Estimated by a model fitted to DFT

Crystal, Functional, Remark, Result
orthorhombic Pb2OClF (010) covered by cubic Fe (100), surrogate r2SCAN+rVV10, this method failed a lab check: work of separation, interface separation energy 0.73 J/m^2
B2 TbZn (110) covered by tetragonal CoSn2 (101), surrogate r2SCAN+rVV10, -, interface separation energy 2.2 J/m^2
Rh(001) on Ti-ended Ti2GaC(0001) (211 MAX structure), surrogate r2SCAN+rVV10, "this method has passed no lab check, and failed one on pairs that react", work of interfacial separation per unit area 6.4 J/m^2
Al3Sc (111)/ThO2 (110), surrogate r2SCAN+rVV10, this method failed a lab check: a work of adhesion's change between two substrates, work of interfacial separation per unit area 0.97 J/m^2
cubic Mo3Ga (111) covered by cubic Co2MnSi (111), surrogate r2SCAN+rVV10, -, interface separation energy 5.42 J/m^2
Fm-3m CaS(100) on I-42d CuPN2(101), surrogate r2SCAN+rVV10, -, interface separation energy 1.29 J/m^2
Fm-3m Al(100) on R-3m KDyS2(10-14), surrogate r2SCAN+rVV10, this method failed a lab check: work of separation, interface separation energy 0.64 J/m^2
Fd-3m ZrW2(110) on I4/mmm NbGa3(112), surrogate r2SCAN+rVV10, -, interface separation energy 4.14 J/m^2
Rh (001)/Pt-terminated PtCoO2 (0001), surrogate r2SCAN+rVV10, "this method has passed no lab check, and failed one on pairs that react", work of interfacial separation per unit area 5.55 J/m^2
Cmcm Sr3Sn2O7(100) on Fm-3m SrF2(110), surrogate r2SCAN+rVV10, -, interface separation energy 0.61 J/m^2
pyroxene-type BiGaO3 (001) covered by tetragonal BaO2 (001), surrogate r2SCAN+rVV10, -, interface separation energy 0.64 J/m^2
I4/mmm Hf3Te2(001) on Pmc21 ScAlN2(010) [wurtzite (10-10)], surrogate r2SCAN+rVV10, this method failed a lab check: work of separation, interface separation energy 0.67 J/m^2
rhombohedral ZnGeO3 (0001) covered by cubic ZnTe (111)A, surrogate r2SCAN+rVV10, -, interface separation energy 0.64 J/m^2
delafossite PtCoO2 (11-20) covered by hexagonal TaB2 (10-11), surrogate r2SCAN+rVV10, -, interface separation energy 2.41 J/m^2
cubic BaF2 (110) covered by chalcopyrite CuInTe2 (110), surrogate r2SCAN+rVV10, -, interface separation energy 0.51 J/m^2
delafossite PtCoO2 (01-12) covered by orthorhombic Cu2GeTe3 (010), surrogate r2SCAN+rVV10, -, interface separation energy 1.21 J/m^2
Pnma Ru2Si(001) on C2/c CaGa4O7(110), surrogate r2SCAN+rVV10, this method failed a lab check: work of separation, interface separation energy 1.95 J/m^2
P-3m1 Nd2O3(0001) on Pnma YF3(101), surrogate r2SCAN+rVV10, -, interface separation energy 1.11 J/m^2
pyrite-type PdSb2 (100) covered by cubic ScPt (110), surrogate r2SCAN+rVV10, -, interface separation energy 1.99 J/m^2
rhombohedral KDyS2 (10-14) covered by cubic CdS (110), surrogate r2SCAN+rVV10, -, interface separation energy 0.67 J/m^2
hexagonal TiB2 (0001) covered by hexagonal NiAs (10-10), surrogate r2SCAN+rVV10, -, interface separation energy 3.89 J/m^2
cubic BeSe (111)A covered by hexagonal Tb (0001), surrogate r2SCAN+rVV10, this method failed a lab check: work of separation, interface separation energy 2.06 J/m^2
tetragonal Mo5Ge3 (101) covered by 3C-Ag (111), surrogate r2SCAN+rVV10, -, interface separation energy 2.31 J/m^2
cubic Rb2S (111) covered by D8m W5Si3 (101), surrogate r2SCAN+rVV10, this method failed a lab check: work of separation, interface separation energy 0.74 J/m^2
tetragonal ZnF2 (110) covered by inverse perovskite Ti3InN (110), surrogate r2SCAN+rVV10, this method failed a lab check: work of separation, interface separation energy 2.19 J/m^2
rhombohedral RbDyO2 (10-14) covered by tetragonal TeO2 (100), surrogate r2SCAN+rVV10, -, interface separation energy 0.99 J/m^2
Fm-3m PaAs(100) on Fm-3m PrH2(111), surrogate r2SCAN+rVV10, -, interface separation energy 1.38 J/m^2
tetragonal Hf3Si2 (110) covered by tetragonal TiSb2 (110), surrogate r2SCAN+rVV10, -, interface separation energy 3.04 J/m^2
hexagonal MnTe (10-12) covered by monoclinic Nb2O5 (001), surrogate r2SCAN+rVV10, -, interface separation energy 0.62 J/m^2
wolframite-type ZnWO4 (010) covered by orthorhombic NiSi (001), surrogate r2SCAN+rVV10, this method failed a lab check: work of separation, interface separation energy 1.19 J/m^2
orthorhombic TiGe2 (111) covered by monoclinic CoGe (110), surrogate r2SCAN+rVV10, -, interface separation energy 2.91 J/m^2
orthorhombic YCuS2 (100) covered by wurtzite-kesterite Ag2ZnSiS4 (010), surrogate r2SCAN+rVV10, -, interface separation energy 0.78 J/m^2